ordered W0.5Mo0.5Se2 [P-6m2], H_i / ML-DD-RSH-CAM (remark: further charges may be stable) / transition level above valence band (0/-1) 1.4 eV
SnSe2 [R-3m], Al_Sn / ML-DD-RSH-CAM (remark: further charges may be stable) / transition level above valence band (0/-1) 0.5 eV
Ag3Sc2LuSr3Se9 [Amm2], Mg_Sc / ML-r²SCAN+rVV10 with HSE06 band edges (remark: further charges may be stable) / transition level above valence band (0/-1) 0.0 eV
PbPdS3 [C2/m], V_S / ML-r²SCAN+rVV10 with HSE06 band edges (remark: further charges may be stable) / transition level above valence band (0/-1) 0.9 eV
ordered SrZr0.75Ti0.25O3 [P-1], Al_Zr / ML-r²SCAN with HSE06 band edges (remark: further charges may be stable) / transition level above valence band (0/-1) 1.0 eV
Mg3P2 [Ia-3], Cu_Mg / ML-HSE06 hybrid DFT (remark: further charges may be stable) / transition level above valence band (0/-1) 0.7 eV
MgBaF4 [Cmc2_1], K_Ba / ML-DD-RSH-CAM (remark: further charges may be stable) / transition level above valence band (0/-1) 3.4 eV
InNbO4 [P2/c], W on Nb's site / ML-DD-RSH-CAM (remark: further charges may be stable) / transition level above valence band (0/-1) 5.1 eV
CdAg2SiTe3S [Cm], V_Te / ML-HSE06 hybrid DFT (remark: further charges may be stable) / transition level above valence band (0/-1) 0.9 eV
Cr5O12 [R-3c], interstitial Cr / ML-HSE06 hybrid DFT (remark: further charges may be stable) / transition level above valence band (0/-1) 2.8 eV
Al2BiSb [R3m], Mg on Al's site / ML-r²SCAN+rVV10 with HSE06 band edges (remark: further charges may be stable) / transition level above valence band (0/-1) 0.0 eV
BaCrF5 [P212121], Ba on F's site / ML-r²SCAN with HSE06 band edges (remark: further charges may be stable) / transition level above valence band (0/-1) 4.8 eV
C5H2BrI2N [Pnma], N vacancy / ML-DD-RSH-CAM (remark: further charges may be stable) / transition level above valence band (0/-1) 3.1 eV
AcMg2LiS4 [I-42m], Co_Mg / ML-r²SCAN+rVV10 with HSE06 band edges (remark: further charges may be stable) / transition level above valence band (0/-1) 2.9 eV
Ho2TeSe2 [Immm], Ho vacancy / ML-r²SCAN+rVV10 with HSE06 band edges (remark: further charges may be stable; 4f levels left out) / transition level above valence band (0/-1) 0.4 eV
In7AlP8 [F-43m], interstitial P / ML-HSE06 hybrid DFT (remark: further charges may be stable) / transition level above valence band (0/-1) 1.3 eV